## CuCo2(AsO4)2 in P-1
ML-r²SCAN+U results
effective mass of electrons: 9 mₑ

## TlGaBr4 in R3c
ML-r²SCAN+rVV10 results
effective mass of electrons: 1.2 mₑ

## Y2MgSiO6 in P21/c
ML-r²SCAN+U results
effective mass of electrons: 1.7 mₑ

## BiP5O14 in Pnma
ML-DFT-r2SCAN results
effective mass of electrons: 2.4 mₑ

## Li8TeCl6 in Fm-3m
ML-r²SCAN+rVV10 results
effective mass of electrons: 0.6 mₑ

## InGa6BiO12 in P-3m1
ML-r²SCAN+U results
effective mass of electrons: 0.4 mₑ

## KPuP2S7 in P21/c
ML-HSE06 with spin-orbit coupling where it matters, over all directions results
effective mass of electrons: 22 mₑ

## Al3Nd(MoO3)4 in R32
ML-DFT-r2SCAN results
effective mass of electrons: 4 mₑ

## TlCdClF2 in P4mm
ML-r²SCAN+rVV10 results
effective mass of electrons: 0.5 mₑ

## Cs2Mn3S2O2 in Ibam
ML-r²SCAN+rVV10 results
effective mass of electrons: 2.0 mₑ

## Sr12Mn6O23 in P-1
ML-r²SCAN+U results
effective mass of electrons: 3 mₑ

## Ga4Bi2SO12 in Pbam
ML-DFT-r2SCAN results
effective mass of electrons: 0.8 mₑ

## Cs2Sr3La3TeH18Ir3 in P2/m
ML-DFT-r2SCAN results
effective mass of electrons: 1.2 mₑ

## SbAs8Ir7Se24 in C2/m
ML-r²SCAN+rVV10 results
effective mass of electrons: 0.4 mₑ

## ordered Rb0.5K1.5U2MoO10 in P-1
ML-DFT-r2SCAN results
effective mass of electrons: 38 mₑ

## Fr3CePu2S6 in C2/m
ML-DFT-r2SCAN results
effective mass of electrons: 13 mₑ